ML-r²SCAN+rVV10 gives tetragonal Ba2IClF2 (space group P4mm) a ΔE_f of -3.47 eV atom⁻¹.

ML-HSE06 on a learned potential's paths predicts that antimony vacancy diffusion in monoclinic AgCuSb2S4 (space group P21/m) (ion charge: 1, path: the easiest) has a migration barrier of 0.89 eV.

ML-r2SCAN predicts that V2Ga5 on O-terminated diamond(001) has an interfacial energy of -2.50 J/m2.

ML-r2SCAN gives trigonal zinc cadmium palladium sulfide ZnCdPd8S (space group P-3) a predicted E_g of 0.00 eV.

ML-r²SCAN+rVV10 with HSE06 band edges predicts that Na(110) on PbWO4(101) (scheelite structure) has an E_c − E_F at the interface of 0.70 eV.

ML-r²SCAN+rVV10 with HSE06 band edges gives the N_Se defect in trigonal InSiSe3 (space group P-31m) (under the most favorable growth conditions for the defect) (remark: further charges may be stable) a defect formation energy at mid-gap of 3.08 eV.

ML-HSE06 predicts that monoclinic KGaH3BP2O10 (space group C2/c) has an optical dielectric constant of 2.46.

ML-r²SCAN with HSE06 band edges predicts that V2H deposited on AlN(10-10) (remark: this method failed a lab check) has an E_c − E_F at the interface of 2.43 eV.

ML-r²SCAN+rVV10 gives orthorhombic BiGeSe4 (space group P21212) (remark: without LO-TO splitting) an ω_max(Γ) of 303 1/cm.

ML-r2SCAN predicts that cubic calcium nickel phosphide Ca3Ni20P6 (space group Fm-3m) has a mean linear CTE at room temperature of 13.0 ppm/K.

ML-optB88-vdW gives Nb4BS4 (space group I4/mcm) a predicted E_g of 0.00 eV.

ML-r²SCAN+rVV10 predicts that the Na(110)/CaWO4(001) (scheelite structure) interface (remark: this method failed a lab check) has an ideal work of separation (W_sep) of 0.46 J/m2.

ML-HSEsol predicts that triclinic Cs-Zn-Cu-Sn compound Cs3ZnCuSn3 (space group P-1) has a predicted E_g of 0.88 eV.

ML-r2SCAN gives V as a dilute alloying solute in bcc W a solution enthalpy referenced to the pure solute element of -0.37 eV.

ML-r2SCAN gives orthorhombic Ra2Sr2La2Cu6O13 (space group Fmm2) a shear modulus of 53 GPa.

ML-r²SCAN+U predicts that a cubic barium chromium niobium oxide Ba2CrNbO6(110) slab (space group Fm-3m) (from the bulk band edges) has an ionisation energy of 5.77 eV.

an ML model of the study of adsorption in HSE06 (starting from r²SCAN's structures) predicts that a tetragonal Mn-Au-Cd compound MnAuCd(001) slab (space group I4mm) has an E_ads(O) from HSE06 of 1.01 eV.

ML-r²SCAN with HSE06's shift gives a-Al25Y9.6Ta3.8O61.5 (remark: a learned potential made the glass; this method failed a lab check) a predicted optical band gap E_g from the Tauc plot of 5.39 eV.

ML-r2SCAN predicts that the (0001) surface of Hf2Mg7B3 (space group P6/mmm) has a surface formation energy of 0.70 J/m2.

ML-HSE06 gives Ra2EuTeO6 (space group Fm-3m) a predicted E_g of 0.67 eV.

an ML model of the study of adsorption in HSE06 (starting from r²SCAN+rVV10's structures) predicts that a monoclinic lanthanum bismuth selenide La3BiSe3(010) slab (space group P2/c) has an adsorption energy E_ads of CO calculated with the HSE06 hybrid functional of -0.48 eV.

ML-r²SCAN+rVV10 gives Pr3Ag3Bi4 (space group I-43d) a shear modulus of 38.0 GPa.

ML-HSE06 gives the Cl_O defect in double perovskite Sr2MgUO6 (remark: further charges may be stable) a (0/1-) acceptor level above the valence band of 3.88 eV.

ML-r²SCAN+rVV10 on a learned potential's paths predicts that diffusion of interstitial zinc in cubic ordered ZnTe0.25Se0.75 (space group P-43m) (ion charge: 2, path: the easiest) has a migration barrier of 0.47 eV.

ML-r2SCAN gives the (103) surface of MnAg4Au5 (space group P4/mmm) a vacuum work function of 4.62 eV.

ML-r²SCAN with hybrid band edges gives a-GaTaO4 on InGaAs2 (remark: a learned potential made the glass; this method failed a lab check) a conduction band step from InGaAs2 to GaTaO4 of 2.21 eV.

ML-HSE06 predicts that rhombohedral ordered ZnTe0.5Se0.5 (space group R3m) has a predicted E_g of 1.53 eV.

ML-r2SCAN gives YZrP2 (space group I41/amd) a shear modulus of 76 GPa.

ML-r²SCAN+rVV10 predicts that cubic Ge3OF4 (space group P213) has a m_h* of 4.2 m_e.

ML-r2SCAN predicts that a crystalline Mg3Mo/a-HfO2 gate stack (remark: a learned potential made the glass; this method failed a lab check) has an EWF of 3.46 eV.

ML-HSE06 on a learned potential's paths gives S migration by the interstitial mechanism in Li3Ce2Y3SnS12 (space group C2) (path: the easiest) a migration barrier of 0.79 eV.

ML-HSE06 + spin-orbit coupling predicts that the In0.625Al0.375As0.75P0.25/In0.875Ga0.125P interface, (001) orientation, at the in-plane lattice constant of GaAs (remark: this method failed a lab check) has a valence band step from In0.875Ga0.125P to In0.625Al0.375As0.75P0.25 of 0.24 eV.